Surrogate-model predictions

estimated r2SCAN+rVV10 gives P4/nmm actinium oxybromide (001)/P-3m1 platinum disulfide (0001) a work of separation of 0.3 J/m².
estimated r2SCAN+rVV10 gives Pm-3m LaSn3(111) on Fm-3m VN(100) a work of separation of 1.1 J/m².
estimated r2SCAN+rVV10 gives Pnma IrGe (001)/Cmc21 Cs2Se3 (110) (remark: this method failed a lab check: work of separation) a work of separation of 0.8 J/m².
estimated r2SCAN+rVV10 predicts that Pm-3n V3Sb (111)/P6/mmm LaGa2 (10-11) has a work of separation of 2.8 J/m².
estimated r2SCAN+rVV10 predicts that C2/c bismuth vanadate (010)/R-3m GST124 (0001) has a work of separation of 0.3 J/m².
estimated r2SCAN+rVV10 predicts that P63/mmc Tm(10-11) on Pm-3n Mo3Ge(111) has a work of separation of 3.7 J/m².
estimated r2SCAN+rVV10 gives P63/mmc Ti2GaC(0001) on R-3m NaErS2(0001) (remark: this method failed a lab check: work of separation) a work of separation of 1.5 J/m².
estimated r2SCAN+rVV10 gives P63/mmc Zn(0001) on Pm-3m CsCl(110) (remark: this method failed a lab check: work of separation) a work of separation of 0.4 J/m².